Machine-learning estimates, not calculations

Q: What does ML-estimated r2SCAN+rVV10 give for the Mo<sub>5</sub>Si<sub>3</sub> (101)/Cu (110) interface?
A: The interfacial work of separation is 3.6 J/m².

Q: What does ML-estimated r2SCAN+rVV10 give for C2/m Ni3Sn4(100) on Fm-3m Ni(100)?
A: The interfacial work of separation is 3.4 J/m².